- BaSnO3–CaHf0.5Sn0.5O3 heterointerface, strained to Ba0.5Sr0.5HfO3 (001): an ML model of a dielectric-dependent hybrid + spin-orbit coupling (remark: this method failed a lab check) ΔEc (CaHf0.5Sn0.5O3 relative to BaSnO3) 3.23 eV
- β-In0.25Ga1.75O3–β-AlGaO3 heterointerface, strained to β-Al1.5In0.5O3 (001): an ML model of a dielectric-dependent hybrid + spin-orbit coupling (remark: this method failed a lab check) ΔEc (β-AlGaO3 relative to β-In0.25Ga1.75O3) 1.08 eV